Estimates from a network trained on simulations (not calculations).

[ML-r²SCAN with spin–orbit coupling] SnSe (space group Pnma): spin-splitting parameter α of the conduction band = 0.0000 eV Å
[ML-r²SCAN] Cu2ZnGe2 (space group P-3m1): 33 component of the elastic stiffness tensor in Voigt notation = 156 GPa
[ML-r²SCAN] LiErS2 (space group R-3m): energy offset between the first and second valence bands = 0.016 eV
[ML-r²SCAN] LuZrS3F (space group P21): volume per atom = 20.2 A^3/atom
[ML-r²SCAN+rVV10] Mg4As3Se (space group I4/mmm): 450 nm reflectance = 17.8 %
[ML-r²SCAN] Co2RuO5 (space group Pmma): energy of the lowest non-ferromagnetic order relative to the ferromagnetic state = -60 meV per magnetic atom
[ML-r²SCAN+rVV10 shifted to the HSE06 gap] Ba(PtH3)2I2 (space group R-3m): zero-frequency electronic refractive index = 2.44
[ML-r²SCAN with HSE06 band edges] NbRh/β-Ga2O3 (010) contact (remark: this method failed a lab check): hole barrier height = 3.89 eV
[ML-r²SCAN+rVV10 with HSE06 band edges] tetragonal LaCuOS (101) on top of rhombohedral CaPtF6 (01-12): conduction band step from CaPtF6 to LaCuOS = 1.38 eV
[ML-r²SCAN+U shifted to the HSE06 gap] Mg2V3O8 (space group P63mc): n at 589 nm = 2.46
[ML-r²SCAN] ScHf3N5 (space group P63/mmc): transverse elastic wave velocity vt = 2.96 km/s
[ML-r²SCAN] Pb2SiO4 (space group P-1): zone-center wavenumber νLO of the highest longitudinal mode = 1018 cm⁻¹
[ML-r²SCAN] Sc3Cu4Y2Si2 (space group Immm): predicted energy gap including spin-orbit interaction = 0.00 eV
[ML-GGA-PBEsol] LaAg2Sr2 (space group I4/mmm): crystallographic density Dx = 5.51 g/cm3
[ML-r²SCAN] FeAuIn2 (space group Fm-3m): Young's modulus (Y) = 58 GPa
[ML-r²SCAN shifted to the HSE06 gap] Mg2ZnIrO6 (space group R3): predicted absorption onset energy minus bandgap = 0.123 eV